Estimates, from a fitted model

Each compound, then its ML-estimated enthalpy of formation ΔH_f [eV/atom]
As₃Mo₅ | -0.25
cubic ScHO (F4̄3m) | -2.47
TmO3Rh | -2.52
Li₂ZnO₂ | -1.98
AgAl5Te8 | -0.56
Y3Er3Cr2Fe6O24 | -2.67
O₃Ru | -0.81
EuNb₃Ga₁₀ | -0.37